Estimates for ideal, clean interfaces

Fe$_{3}$C(010) deposited on TbHg(111)
functional: ML-predicted r²SCAN+rVV10
interface separation energy: 3.2 J/m2

CuAl$_{2}$(110) deposited on HfH$_{2}$(112)
functional: ML-predicted r²SCAN+rVV10
interface separation energy: 2.25 J/m2

Bi$_{2}$SiO$_{5}$(110) deposited on MgCN$_{2}$(01$\bar{1}$2)
functional: ML-predicted r²SCAN+rVV10
interface separation energy: 0.72 J/m2

P63mc Ru7B3(0001) on P-3m1 Ge2Sb2Te5(0001)
functional: ML-predicted r²SCAN+rVV10
remark: this method failed a lab check: work of separation
interface separation energy: 2.74 J/m2

Ti$_{3}$AlC$_{2}$(0001) deposited on NiSi$_{2}$(110)
functional: ML-predicted r²SCAN+rVV10
interface separation energy: 4.22 J/m2

Pnnm CaBr2(110) on R-3m KLaTe2(01-12)
functional: ML-predicted r²SCAN+rVV10
interface separation energy: 0.53 J/m2

CuMnAs(100) deposited on Be(0001)
functional: ML-predicted r²SCAN+rVV10
interface separation energy: 2.34 J/m2

RhSi(111) deposited on TiRe(111)
functional: ML-predicted r²SCAN+rVV10
interface separation energy: 4.99 J/m2

Au(100) deposited on LiPd(0001)
functional: ML-predicted r²SCAN+rVV10
interface separation energy: 2.93 J/m2

AuSn$_{4}$(010) deposited on SnF$_{4}$(001)
functional: ML-predicted r²SCAN+rVV10
remark: this method failed a lab check: work of separation
interface separation energy: 0.38 J/m2

Pd$_{2}$Si(10$\bar{1}$0) deposited on HfRu(110)
functional: ML-predicted r²SCAN+rVV10
interface separation energy: 3.99 J/m2

TmTl(111) deposited on Hf$_{2}$Ge(112)
functional: ML-predicted r²SCAN+rVV10
interface separation energy: 2.94 J/m2

Pm-3m BaNbO3(110) on I-42d ZnSnP2(101)
functional: ML-predicted r²SCAN+rVV10
remark: this method failed a lab check: work of separation
interface separation energy: 1.21 J/m2

Pm-3m YPt3(111) on R-3m Bi(01-12)
functional: ML-predicted r²SCAN+rVV10
interface separation energy: 2.02 J/m2

Cu(100) deposited on LaCd(100)
functional: ML-predicted r²SCAN+rVV10
interface separation energy: 2.48 J/m2

MgSiAs$_{2}$(110) deposited on TiNb$_{3}$O$_{6}$(10$\bar{1}$1)
functional: ML-predicted r²SCAN+rVV10
interface separation energy: 1.09 J/m2